ML estimates for possibly hypothetical materials (not calculations).

[ML-r2SCAN with HSE06's shift] melt-quenched amorphous GaTeSe (atomic ratio Ga:Te:Se = 13:15:72) (remark: a learned potential made the glass; this method failed a lab check): predicted Tauc gap = 1.03 eV
[ML-DFT-r2SCAN] orthorhombic CaLaSSe2Tl in Cmcm: average electron effective mass = 0.87 m_0
[ML-r2SCAN with HSE06's shift] melt-quenched amorphous Al–O–N (42.2 at.% Al, 46.8 at.% O and 11 at.% N) (remark: a learned potential made the glass; this method failed a lab check): predicted Tauc gap = 4.78 eV
[ML-DFT-r2SCAN] monoclinic Ca2LaSnSr2 in C2/m: intraband plasma frequency = 1.48 eV
[ML-r2SCAN+rVV10] monolayer MoS2 on a Td-WTe2 electrode: work of adhesion W_adh for rigid separation = 0.27 J/m^2
[ML-DFT-r2SCAN] a-FeCoHfB (atomic ratio Fe:Co:Hf:B = 78:12:4:6) (remark: a learned potential made the glass): gravimetric density = 8.17 g cm⁻³
[ML-DFT-r2SCAN] orthorhombic Cu4In3La2 (041) in Cmce: work function Φ = 3.48 eV
[ML-r2SCAN with HSE06's shift] amorphous Cu66Ba34 oxynitride with 48% N (remark: a learned potential made the glass; this method failed a lab check): predicted Tauc gap = 2.48 eV
[ML-r2SCAN+rVV10 with HSE06 band edges] Ni (111) bonded to orthorhombic perovskite-type NaTaO3 (001): electron barrier height = 0.38 eV
[ML-DFT-HSE06] hexagonal GeO8Sn6 (10-10) in P6_3mc, from the bulk band edges: VBM depth below vacuum = 5.66 eV
[ML-r2SCAN+rVV10 with HSE06 band edges] monolayer SnO on a Hf (0001) electrode (remark: this method failed a lab check): electron barrier height = 1.60 eV
[ML-DFT-r2SCAN] triclinic BeGeN8Si3Zn3 in P-1: predicted VBM–CBM gap = 3.86 eV
[ML-HSE06 with spin–orbit coupling] In0.25Al0.125Ga0.625N/AlN on HgO(0001) (remark: this method failed a lab check): conduction-band offset (AlN minus In0.25Al0.125Ga0.625N) = 1.56 eV
[ML-r2SCAN+rVV10] amorphous B51Si34Al15 oxide (remark: a learned potential made the glass): energy of formation ΔEf = -2.76 eV atom⁻¹
[ML-r2SCAN+rVV10] melt-quenched amorphous AgSeS (atomic ratio Ag:Se:S = 45:35:20) (remark: a learned potential made the glass): elastic modulus (E) = 34.0 GPa
[an ML model of a dielectric-dependent hybrid with spin–orbit coupling] β-Al0.5In0.25Ga1.25O3/β-Al1.5Ga0.5O3 on β-Ga2O3(001) (remark: this method failed a lab check): conduction-band offset (β-Al1.5Ga0.5O3 minus β-Al0.5In0.25Ga1.25O3) = 1.07 eV
[ML-DFT-r2SCAN] tetragonal PPt4Rh4 in I4/mmm: intraband plasma frequency = 5.22 eV
[ML-DFT-r2SCAN] monoclinic Hf3O8Pb in P2 (remark: without LO-TO splitting): highest phonon wavenumber at q = 0 (without LO–TO splitting) = 739 cm-1
[ML-DFT-r2SCAN] trigonal Bi4Sc5Se in P3m1: electron-phonon resistivity at 300 K = 53 μΩ·cm
[ML-DFT-HSE06] monoclinic AsCsF4O in P2_1/c: predicted VBM–CBM gap = 6.35 eV
[ML-r2SCAN+rVV10] triclinic NiO15V9 (001) in P-1: surface energy per unit area = 1.54 J/m^2
[ML-DFT-r2SCAN] cubic O8PtSc8 in Fm-3m, at T = 300 K: lattice thermal conductivity κ_pure of isotopically pure material = 13.2 W/mK
[ML-DFT-r2SCAN] hexagonal ruthenium metal in P6_3/mmc, silicon dissolved at low concentration: solution enthalpy referenced to the pure solute element = -0.48 eV
[ML-r2SCAN+rVV10] tetragonal ZrSiS (001)/tetragonal GeO2 (101) junction, lattice match 2 (remark: this method failed a lab check): W_sep = 0.50 J/m^2
[ML-DFT-r2SCAN] CuSiAsSe in R3m: low-frequency dielectric constant = 12.6
[ML-DFT-r2SCAN] triclinic indium germanate in P1: αV/3 at 300 K = 4.8 ppm/°C
[ML-r2SCAN+rVV10 with HSE06 band edges] Cd(0001) on CeO2(110) (fluorite structure): electron barrier height = 0.93 eV
[ML-r2SCAN+U] CsPdP2O7 in Cmce: valence-band hole effective mass = 3.5 m_0
[ML-DFT-HSE06] tetragonal cadmium diphosphide in I4_122, point defect Si_P (remark: further charges may be stable): acceptor ionization energy (0/-1) = 0.33 eV
[ML-DFT-r2SCAN] rhombohedral F6IrNi (01-12) in R-3: VBM depth below vacuum = 7.40 eV
[ML-DFT-r2SCAN] monoclinic As2CsGaSb2 in C2: heat of formation = -0.37 eV atom⁻¹
[ML-r2SCANh] rhombohedral Nd3O13Si2Y3 in R-3: ε∞ = 3.84